Output of a DFT surrogate for real and hypothetical materials (not simulated directly)

compound & theory & remark & valence offset (film less substrate) [eV] \\
\hline
Pm-3m ScF3(110)/P-4m2 AlInP2(112) [zincblende (110)] heterointerface & ML-r2SCAN+rVV10 with HSE06 band edges & - & -5.85 \\
Pmn21 Te2SO7(010)/Fd-3m Si(100) heterointerface & ML-r2SCAN+rVV10 with HSE06 band edges & - & -3.25 \\
I4/mmm Ca2ZnN2(001)/F-43m ZnS(110) heterointerface, coincidence cell 2 & ML-r2SCAN+rVV10 with HSE06 band edges & - & 1.84 \\
I4/mmm Ba2ZrS4(001) on I-42m Cu2CdSnS4(001) & ML-r2SCAN+rVV10 with HSE06 band edges & - & -0.49 \\
F-43m InSb(110)/I-4 Cu2ZnSnS4(100) heterointerface & ML-r2SCAN+rVV10 with HSE06 band edges & - & 0.68 \\
F-43m SiC(110) on P4/nmm LaSF(001), fit 2 & ML-r2SCAN+rVV10 with HSE06 band edges & - & 0.84 \\
P4/nmm LaOF(100) on Pbam Bi2Al4O9(010) & ML-r2SCAN+rVV10 with HSE06 band edges & - & 0.08 \\
I4mm BaSrTi2O6(100) [perovskite (110)] on I-42d CdGeAs2(101), fit 2 & ML-r2SCAN+rVV10 with HSE06 band edges & - & -2.78 \\
R-3m NaLuS2(0001)/Fdd2 PtF4(110) heterointerface & ML-r2SCAN+rVV10 with HSE06 band edges & - & 1.57 \\
Fm-3m AgCl(100)/I41/amd ScPO4(110) heterointerface & ML-r2SCAN+rVV10 with HSE06 band edges & - & 2.46 \\
Fm-3m CdF2(110) on Pm-3m KHgF3(100), fit 4 & ML-r2SCAN+rVV10 with HSE06 band edges & - & -2.42 \\
P42/mnm GeO2(100)/Cmc21 BaZnF4(010) heterointerface & ML-r2SCAN+rVV10 with HSE06 band edges & - & 0.37 \\
P3121 BaZnO2(0001)/F-43m GaN(110) heterointerface & ML-r2SCAN+rVV10 with HSE06 band edges & - & -0.51 \\
I41/a BaAu2O4(112)/Fm-3m NaF(100) heterointerface & ML-r2SCAN+rVV10 with HSE06 band edges & - & 2.88 \\
Fddd InOF(101) on Pm-3m BaSnO3(110), fit 4 & ML-r2SCAN+rVV10 with HSE06 band edges & - & -0.55 \\
Pmn21 Cu2ZnSiS4(010)/Fm-3m CrN(100) heterointerface & ML-r2SCAN+rVV10 with HSE06 band edges & - & -0.70 \\
I41/amd TbAsO4(100)/I41/a CaWO4(112) heterointerface & ML-r2SCAN+rVV10 with HSE06 band edges & 4f levels left out & -0.28 \\
R-3m LaCuO2(01-12)/P63/mmc Al5C3N(0001) heterointerface & ML-r2SCAN+rVV10 with HSE06 band edges & - & -1.31 \\
F-43m GaSb(110)/P63mc CdSe(11-20) heterointerface & ML-r2SCAN+rVV10 with HSE06 band edges & - & 1.43 \\
Pnma BaCl2(001)/P63/mmc BN(0001) heterointerface & ML-r2SCAN+rVV10 with HSE06 band edges & - & -0.18 \\
Pnnm FeAs2(010)/Pm-3m CsPbCl3(100) heterointerface & ML-r2SCAN+rVV10 with HSE06 band edges & - & -0.29 \\
R-3m Sb2Te2Se(0001)/R-3m RbLaSe2(10-14) heterointerface & ML-r2SCAN+rVV10 with HSE06 band edges & - & 0.47 \\
Fm-3m Li2Te(110) on Fm-3m AgBr(100), fit 2 & ML-r2SCAN+rVV10 with HSE06 band edges & - & 0.52 \\
P-4m2 Si3Ge(210) [diamond structure (310)]/P212121 BeO2H2(001) heterointerface & ML-r2SCAN+rVV10 with HSE06 band edges & - & 4.97 \\
F-43m CdS(100)/Cmce BaSiN2(010) heterointerface & ML-r2SCAN+rVV10 with HSE06 band edges & - & -1.25 \\
Fm-3m Ar(100)/P-3m1 Ba3MgNb2O9(01-11) heterointerface & ML-r2SCAN+rVV10 with HSE06 band edges & - & -4.48 \\
P-4m2 InGaP2(112) [zincblende (110)] on F-43m TiNiSn(100) & ML-r2SCAN+rVV10 with HSE06 band edges & - & -0.33 \\
Ibam Ba2ZnAs2(010)/P4/nmm NdOBr(001) heterointerface & ML-r2SCAN+rVV10 with HSE06 band edges & 4f levels left out & 4.51 \\
Fm-3m SrO(100)/Fd-3m Si(111) heterointerface & ML-r2SCAN+rVV10 with HSE06 band edges & - & -3.03 \\
Fm-3m PbS(111)/Fm-3m ScN(100) heterointerface & ML-r2SCAN+rVV10 with HSE06 band edges & - & 0.27 \\
R-3m RbHoS2(0001) on P4/nmm LaOF(001) & ML-r2SCAN+rVV10 with HSE06 band edges & 4f levels left out & 4.66 \\
Pm-3m CsPbBr3(100)/P42/mnm SnO2(100) heterointerface & ML-r2SCAN+rVV10 with HSE06 band edges & - & 3.28 \\